Calculated results with some random noise added

crystal; system; method; remark; result
SiC; vacancy-mediated S_Si (V_Si partner) in charge state -2, 4H; approximate r2SCAN; -; migration barrier (within the (0 0 1) plane) 4.25 eV
TiO2; interstitial W atoms [+6], anatase; approximate r2SCAN; In r2SCAN a form with the displaced host atom further from the guest, or the host further rearranged, lies up to 0.5 eV below the lowest compact form; activation energy for migration (in all three dimensions) 2.6 eV